Surrogate-model predictions

compound & symmetry & case & theory & remark & result \\
\hline
hexagonal GaN & - & Y at a site normally held by Ga paired with Ca on the Ga sublattice at nearest-neighbour distance & ML-HSE06 & shallow levels aren't counted & transition level above valence band (0/-1) 0.55 eV \\
bixbyite In2O3 & - & Ti_In substitutional defect immediately neighbouring an extra Cr atom between lattice sites & ML-predicted HSE06 & - & pair binding energy (Ti_In(+1) + Cr_i(0) → Ti_In–Cr_i(+1)) 0.29 eV \\
monoclinic HfO2 & P21/c & complex of K substituting for Hf and an extra, interstitial F atom & ML-HSE06 & - & binding energy (positive if they attract) (K_Hf(0) + F_i(0) → K_Hf–F_i(0)) 1.85 eV \\
InGaZnO4 & - & interstitial As atoms in the +5 charge state, ordered crystalline & surrogate r2SCAN & - & migration enthalpy 1.93 eV \\
β-Ga2O3 & - & W occupying one Ga site as a nearest neighbour of one Al atom in place of a host Ga atom & ML-predicted HSE06 & - & binding energy with pair and constituents neutral -0.04 eV \\
α-Al2O3 & - & As_Al–V_Al pair [-3] & ML-estimated r2SCAN & - & diffusion barrier 2.49 eV \\
2H-WSe2 & - & nearest-neighbor pair of Si at a W site and Sc replacing a W atom & ML-HSE06 & shallow levels aren't counted & ε(0/-1) − E_V 0.38 eV \\
alpha-quartz SiO2 & P3221 & substitutional arsenic on the silicon sublattice paired with substitutional antimony on the silicon sublattice & ML-estimated HSE06 & - & complex binding energy with E_F at mid-gap 1.02 eV \\
rock-salt MgO & - & Sn atom occupying a Mg site beside B replacing a Mg atom & ML-estimated HSE06 & shallow levels aren't counted & -1/-2 ionization level above the VBM 6.29 eV \\
wurtzite ZnO & P63mc & Sn on Zn's site next to interstitial vanadium (V, which isn't a vacancy) & ML-HSE & - & binding energy (> 0 is attractive) for neutral defects 0.51 eV \\
germanium & - & substitutional Hf on the Ge sublattice next to N on the Ge site & estimated HSE06 & - & binding energy (positive if they attract) (Hf_Ge(0) + N_Ge(+1) → Hf_Ge–N_Ge(+1)) 1.06 eV \\
zinc-blende BAs & - & interstitial Na atom directly beside Ti on the B sublattice & surrogate HSE06 & - & defect-pair binding energy for Ti_B(0) + Na_i(+1) + e⁻ → Ti_B–Na_i(0) 0.47 eV \\
zinc-blende ZnSe & - & I_Se substitution next to a V_Se vacancy & ML-HSE06 & - & binding energy (positive if they attract) (I_Se(+1) + v_Se(+2) → I_Se–v_Se(+3)) -0.58 eV \\
CaF2 & Fm-3m & Sr at a site normally held by Ca and a single Se atom replacing F side by side & surrogate HSE06 & - & binding energy (positive if they attract) (between neutral defects) 0.33 eV \\
zinc-blende InP & F-43m & single P vacancy directly beside interstitial F & estimated HSE06 & - & energy released by the reaction v_P(+1) + F_i(-1) → v_P–F_i(0) 1.36 eV \\
diamond & - & interstitial F next to a H_i interstitial & surrogate HSE06 & - & E_B (neutral) 4.17 eV \\